a-Mg0.58Hf0.42O1.316N0.069; ML-r2SCAN with HSE06's shift (remark: a learned potential made the glass; this method failed a lab check); predicted Tauc gap energy ET: 4.83 eV
orthorhombic V3Se4 [Cmmm, No. 65]; ML-r²SCAN; formation energy per atom: -1.02 eV per atom
trigonal AlHfC(11-21) surface [P-31m, No. 162]; ML-GGA-PBEsol; surface energy γ: 1.73 J/m2
Rh(111) on Ta-ended TaB2(0001) (aluminium diboride structure); ML-r2SCAN+rVV10 (remark: this method failed a lab check); ideal work of separation (W_sep): 6.32 J/m2
hexagonal K3P(0001) surface [P63/mmc, No. 194], from the bulk band edges; ML-r²SCAN; E_vac − E_VBM: 2.01 eV
a-(ZnO)0.446(GeO2)0.342(WO3)0.176(In2O3)0.036; ML-r2SCAN+rVV10 (remark: a learned potential made the glass); E-modulus: 68 GPa
rhombohedral SnGaIn6O12 [R-3, No. 148]; ML-HSE; predicted Eg: 0.00 eV
Si (111)/PdCoO2 interface; ML-r2SCAN with HSE06 band edges (remark: this method failed a lab check); Schottky barrier to the conduction band: 0.21 eV